However they are worded, all statements below give machine-learned estimates of the named method's results, not calculations or measurements. Some random noise has been added.

ML-predicted HSE06 predicts the defect-pair binding energy (all species neutral, positive for attraction) for a defect pair in silicon with Ca substituting for Si next to a substitutional Zn atom to be 1.8 eV.
[ML-predicted HSE06] The complex binding energy (sum of the two neutral formation energies minus that of the neutral pair) for an extra S atom between lattice sites with the N_i defect as its nearest neighbour in silicon is about 1.46 eV.
Checked the ML-predicted HSE06 total binding energy (fully separated minus clustered, neutral charge states throughout) for a monovacancy with three B and one Zn substituted in its first shell in silicon and got about 3.7 eV.
Density functional theory with ML-predicted HSE06 puts the association energy (energy released on pairing, with all species neutral) for Mg on the Si sublattice immediately neighbouring S on the Si sublattice in Si (Fd-3m) at about 3.1 eV.
Q: What is the ML-predicted HSE06 cumulative binding energy for the vacancy-centred Bi2TeV cluster in germanium (remark: all defects neutral)? A: 5.78 eV.
Entry for Ge (Fd-3m) containing the Cr interstitial attached to a dopant-vacancy complex of composition Te4V: ML-predicted HSE06 neutral-interstitial binding energy = 0.8 eV.
The value we adopt for the ML-predicted HSE06 defect binding energy (pair and separate parts all uncharged, positive means bound) of N at an interstitial site immediately neighbouring one In atom in place of a host Ge atom in Ge is 0.6 eV.
The ML-predicted HSE06 prediction for the binding energy of a defect pair in SiGe, ordered as zinc blende (the real alloy is random) with one Al atom in place of a host Si atom next to substitutional Fe on the Si site (remark: all defects neutral) is about 0.74 eV.
Next is an extra Pt atom between lattice sites and an interstitial Na atom side by side in germanium, where ML-predicted HSE06 puts the neutral complex binding energy at 1.13 eV.
For the interstitial-to-cluster binding energy of the complex formed when the Pd interstitial joins a complex of one vacancy and two Mg on adjoining lattice sites in silicon (remark: all defects neutral), ML-predicted HSE06 yields 2.3 eV.
Density functional theory with ML-predicted HSE06 puts the association energy (energy released on pairing, with all species neutral) for an extra Ta atom between lattice sites immediately neighbouring a single Mn interstitial in SiGe, ordered as zinc blende (the real alloy is random) at 1.5 eV.
Within the ML-predicted HSE06 approximation, the incremental interstitial binding energy for the defect in Si made by adding the Sc_i defect to a single Zn2V defect (remark: all defects neutral) takes the value 3.4 eV.
The ML-predicted HSE06 prediction for the overall binding energy of a vacant site bordered by two B and two P in substitutional positions in Si (remark: all defects neutral) is 4.92 eV.
This section concerns the PAs3V complex in Si, whose total binding energy (fully separated minus clustered, neutral charge states throughout) in ML-predicted HSE06 is 6.9 eV.
The ML-predicted HSE06 value of the trapping energy (energy released when the neutral cluster binds one more neutral interstitial) for the defect in silicon made by adding vanadium at an interstitial site to a vacant site bordered by three N in substitutional positions is 1.8 eV.
Question: For the first-neighbour pair formed by La on the Ge sublattice and the Re_Ge substitutional defect in Ge (Fd-3m) (remark: all defects neutral), what is the defect-pair binding energy in ML-predicted HSE06? Answer: about 1.9 eV.
The ML-predicted HSE06 value of the attachment energy (one extra neutral interstitial joining a neutral cluster, positive if bound) for germanium containing a single F interstitial attached to a complex of one vacancy and three Sb on adjoining lattice sites is 1.7 eV.
